The Bi_Se defect in Hf8InGa7Se21O3 [R3, #146] was studied in ML-r2SCAN with HSE06 band edges (remark: further charges may be stable), where its transition level above valence band (0/-1) equals 0.65 eV.

Within ML-DFT-HSE06, P on Li's site in Li3RaP2 [C2/m] (remark: further charges may be stable) is found to have a transition level above valence band (0/-1) of 0.95 eV.

Within ML-DFT-HSE06, interstitial F in Rb2KHfOF5 [I4mm] (remark: further charges may be stable) is found to have a transition level above valence band (0/-1) of 1.53 eV.

Within ML-r2SCAN with HSE06 band edges, the N_O defect in Ca6HfO8 [Fm-3m, #225] (remark: further charges may be stable) is found to have a transition level above valence band (0/-1) of 2.46 eV.

Within ML-r2SCAN with HSE06 band edges, the As_Sb defect in CaAgSb [Pnma, #62] (remark: further charges may be stable) is found to have a transition level above valence band (0/-1) of 0.52 eV.

The Cu_i defect in Rb2PtCl6 [Fm-3m, #225] was studied in ML-DD-RSH-CAM (remark: further charges may be stable), where its transition level above valence band (0/-1) equals 4.33 eV.

The N_O defect in Y3Al5O12 [Ia-3d, #230] was studied in ML-DFT-HSE06 (remark: further charges may be stable), where its transition level above valence band (0/-1) equals 2.77 eV.

Within ML-r2SCAN+rVV10 with HSE06 band edges, the Mg_Sc defect in Sc2S6O21 [P-1, #2] (remark: further charges may be stable) is found to have a transition level above valence band (0/-1) of 1.92 eV.

Within ML-r2SCAN with HSE06 band edges, the O_i defect in NiGe2SiO7 [P1, #1] (remark: further charges may be stable) is found to have a transition level above valence band (0/-1) of 2.62 eV.

The As_Fr defect in Fr2Sn(NH2)6 [P-3, #147] was studied in ML-r2SCAN with HSE06 band edges (remark: further charges may be stable), where its transition level above valence band (0/-1) equals 3.35 eV.

Li on Mg's site in MgGeAs2 [I-42d] was studied in ML-r2SCAN with HSE06 band edges (remark: further charges may be stable), where its transition level above valence band (0/-1) equals 0.02 eV.

Within ML-r2SCAN with HSE06 band edges, the Al_S defect in La4O4Se2S [P2_12_12, #18] (remark: further charges may be stable) is found to have a transition level above valence band (0/-1) of 1.56 eV.

Within ML-r2SCAN with HSE06 band edges, the V_Na defect in Na14Mg2TaSb3O17 [Cm, #8] (remark: further charges may be stable) is found to have a transition level above valence band (0/-1) of 1.08 eV.

Within ML-DD-RSH-CAM, the Ga_Ge defect in K2GeO3 [Cmcm, #63] (remark: further charges may be stable) is found to have a transition level above valence band (0/-1) of 3.59 eV.

Within ML-DFT-HSE06, Zr on Np's site in NpOI [P4/nmm] (remark: further charges may be stable) is found to have a transition level above valence band (0/-1) of 2.59 eV.

The Cl_O defect in InNbO4 [P2/c, #13] was studied in ML-DFT-HSE06 (remark: further charges may be stable), where its transition level above valence band (0/-1) equals 4.16 eV.

Within ML-DFT-HSE06, Li on Ca's site in Ca2La2O5 [C2/m] (remark: further charges may be stable) is found to have a transition level above valence band (0/-1) of 0.68 eV.

Within ML-DD-RSH-CAM, the Cu_i defect in CuScO2 [R-3m, #166] (remark: further charges may be stable) is found to have a transition level above valence band (0/-1) of 3.83 eV.

Interstitial O in Ac3Lu9Sb4O12 [C2/m] was studied in ML-DFT-HSE06 (remark: further charges may be stable), where its transition level above valence band (0/-1) equals 0.05 eV.

Within ML-r2SCAN with HSE06 band edges, the O_Hf defect in HfTi2O6 [I4_1/amd, #141] (remark: further charges may be stable) is found to have a transition level above valence band (0/-1) of 1.83 eV.

The Se_i defect in CsCr3Se3 [P6_3/m, #176] was studied in ML-r2SCAN+rVV10 with HSE06 band edges (remark: further charges may be stable), where its transition level above valence band (0/-1) equals 1.33 eV.

The N_Se defect in Cu2MgSiSe4 [Pmn2_1, #31] was studied in ML-DD-RSH-CAM (remark: further charges may be stable), where its transition level above valence band (0/-1) equals 1.18 eV.

Within ML-r2SCAN+rVV10 with HSE06 band edges, the Ga_Ge defect in GeS2 [Fdd2, #43] (remark: further charges may be stable) is found to have a transition level above valence band (0/-1) of 1.05 eV.

The Se_O defect in Na3VO4 [P-1, #2] was studied in ML-r2SCAN+rVV10 with HSE06 band edges (remark: further charges may be stable), where its transition level above valence band (0/-1) equals 4.94 eV.